1. RaMn2Os [R-3m], (0001)-oriented surface: ML-DFT-r2SCAN γ_surf 0.4 J m-2
2. Mg3MoN4 [C2/m], (001)-oriented surface: ML-DFT-r2SCAN γ_surf 0.9 J m-2
3. K2Pd2Ge [R-3m], (10-14)-oriented surface: ML-DFT-r2SCAN γ_surf 0.3 J m-2
4. C8H9NO2S [P-1], (10-1)-oriented surface: ML-DFT-r2SCAN γ_surf 0.1 J m-2
5. manganese selenate (MnSeO4) [C2/c], (11-1)-oriented surface: ML-DFT-r2SCAN γ_surf 0.4 J m-2
6. Ni5PtZn2 [Cmmm], (130)-oriented surface: ML-DFT-r2SCAN γ_surf 1.9 J m-2
7. La4Ga4Ge6Si12O13 [Immm], (001)-oriented surface: ML-DFT-r2SCAN γ_surf 1.1 J m-2
8. Rb3SmSb2 [Ibam], (011)-oriented surface: ML-r2SCAN+rVV10 γ_surf 0.3 J m-2